Throughout this document, values are a machine-learned model's estimates of what the named functional would produce, not calculations or measurements. Some random noise has been added.

Property: sequential binding energy (energy with which the preformed neutral cluster holds one further neutral interstitial); system: an interstitial C atom trapped by a vacancy decorated with three Bi on adjacent substitutional sites in diamond cubic Si (Fd-3m); ML-estimated DFT-HSE06 value: 1.6 eV.
If ML-estimated DFT-HSE06 is used for the Ca_{Ge}-Li_{Ge} complex in diamond-cubic Ge (Fd-3m), the resulting binding energy Eb for neutral pair from neutral constituents (positive if bound) is about 2.71 eV.
Turning to a vacancy of Si next to Ca on Ge's site in zinc-blende SiGe (F-43m, an ordered alloy), the ML-estimated DFT-HSE06 complex binding energy (positive = bound) for neutral defects amounts to 2.8 eV.
Our ML-estimated DFT-HSE06 estimate of the E_b for neutral defects (positive if bound) for the Pt-Fe pair (Pt(i)–Fe(Si)) in silicon (Si) is 1.70 eV.
Using ML-estimated DFT-HSE06, we find that the total binding energy (fully separated minus clustered, neutral charge states throughout) for a cluster of two Mg and two Zn substituted next to a vacancy in Si (silicon) is 6.6 eV.
According to ML-estimated DFT-HSE06, the binding energy (positive if they attract) (between neutral defects) for the Ga$_{Ge}$–C$_{i}$ center in zinc-blende SiGe (ordered alloy) equals 1.18 eV.
For the Ta–Nb complex (Ta<sub>Ge</sub>–Nb<sub>i</sub>) in zinc-blende SiGe (an ordered alloy), the ML-estimated DFT-HSE06 binding energy (positive if they attract) (between neutral defects) is 1.2 eV.
The predicted complex binding energy for neutral defects (positive means attraction) for a complex of lanthanum on a lattice site and selenium on a lattice site (LaGe–SeGe) in α-Ge, using ML-estimated DFT-HSE06, is about 2.48 eV.
Question: For the Cu_i defect held at the vacancy-centred N3V cluster in Ge, what is the capture energy (drop in energy on adding one neutral interstitial to the neutral cluster) in ML-estimated DFT-HSE06? Answer: 2.3 eV.
The binding energy (neutral pair from neutral constituents, positive means attraction) that ML-estimated DFT-HSE06 assigns to a pair made of a substitutional Na impurity at the Si site and a substitutional Ba impurity at the Si site in zinc-blende SiGe (ordered alloy phase) is 1.6 eV.
ML-estimated DFT-HSE06 predicts the E_bind (positive means attraction) for neutral pair from neutral constituents for Fe on Ge's site next to interstitial W in zinc-blende SiGe (F-43m, an ordered alloy) to be 2.2 eV.
Within the ML-estimated DFT-HSE06 approximation, the interstitial detachment energy (cost of moving the added interstitial far from the cluster, all species neutral) for diamond-cubic Ge (Fd-3m, cubic) containing an extra Nb atom between lattice sites attached to the vacancy-centred Be2V cluster takes the value 3.0 eV.
The table lists the ML-estimated DFT-HSE06 interstitial binding energy (relative to the existing neutral cluster and a distant neutral interstitial, positive if bound) for the Zr_i defect trapped by a vacancy decorated with three P on adjacent substitutional sites in diamond-cubic Ge (#227) as 3.4 eV.
ML-estimated DFT-HSE06 pair binding energy (neutral defects, > 0 is attractive) for the Mn-Zr pair (Mn_Ge–Zr_Ge) in zincblende Si0.5Ge0.5 (an ordered alloy): about 1.07 eV.
This section concerns the Al–Au complex (Al_i–Au_Ge) in zinc blende Si0.5Ge0.5 (ordered mixed crystal), whose Eb (neutral pair from neutral constituents, > 0 is attractive) in ML-estimated DFT-HSE06 is 2.5 eV.
For a platinum atom occupying a germanium lattice site paired with a selenium atom occupying a silicon lattice site (Pt_Ge–Se_Si) in zinc-blende Si0.5Ge0.5 (F-43m, No. 216, atomically ordered alloy), the association energy for neutral defects (positive means attraction) expected from ML-estimated DFT-HSE06 is 1.8 eV.
